At the ML-r2SCAN with HSE06's shift level, germanium-tellurium-selenium glass (23 at.% Ge, 39 at.% Te and 38 at.% Se) (remark: a learned potential made the glass; this method failed a lab check) shows an estimated Tauc bandgap Eg of 0.99 eV. At the ML-r2SCAN with HSE06's shift level, Al14.5Si13.8Y8.9O62.8 glass (remark: a learned potential made the glass; this method failed a lab check) shows an estimated Tauc bandgap Eg of 6.33 eV. At the ML-r2SCAN with HSE06's shift level, amorphous Hf56Al44 oxynitride with 20% N (remark: a learned potential made the glass; this method failed a lab check) shows an estimated Tauc bandgap Eg of 4.23 eV. According to ML-r2SCAN with HSE06's shift, silicon-tellurium-selenium glass (39 at.% Si, 16 at.% Te and 45 at.% Se) (remark: a learned potential made the glass; this method failed a lab check) has an estimated Tauc bandgap Eg of 1.97 eV. At the ML-r2SCAN with HSE06's shift level, Hf12.1Te10.2Nb7Ta2.5O68.3 glass (remark: a learned potential made the glass; this method failed a lab check) shows an estimated Tauc bandgap Eg of 4.00 eV. At the ML-r2SCAN with HSE06's shift level, Sn16.9Zn16.1Si3.1Ga3.1O60.8 glass (remark: a learned potential made the glass; this method failed a lab check) shows an estimated Tauc bandgap Eg of 2.48 eV. According to ML-r2SCAN with HSE06's shift, gallium-germanium-selenium glass (13 at.% Ga, 64 at.% Ge and 23 at.% Se) (remark: a learned potential made the glass; this method failed a lab check) has an estimated Tauc bandgap Eg of 0.62 eV. According to ML-r2SCAN with HSE06's shift, Ta21.8Ti6.9Sc1.2O70.1 glass (remark: a learned potential made the glass; this method failed a lab check) has an estimated Tauc bandgap Eg of 4.41 eV.